# A fitted model's guesses for known or invented materials (not simulated directly)

Calculations on Hf₅Ir₂Ru₂SnV₆ (P2/m) with ML-DFT-r2SCAN yield a shear modulus of 84 GPa.
Calculations on a-Si₃₀.₁Y₁₂.₃O₁₅.₆N₄₂.₁ with ML-r2SCAN+rVV10 (remark: a learned potential made the glass) yield an E of 164 GPa.
Calculations on P4/mmm CoPt(001) on R-3m RbHoS2(0001), fit 2 with ML-r2SCAN+rVV10 with HSE06 band edges (remark: this method failed a lab check; 4f levels left out) yield an n-type Schottky barrier of 2.9 eV.
Calculations on a-Te-Ge-Si-As (29 at.% Ge, 28 at.% Si and 11 at.% As, balance Te) with ML-r2SCAN+rVV10 (remark: a learned potential made the glass) yield a formation energy per atom (E_form) of 0.1 eV per atom.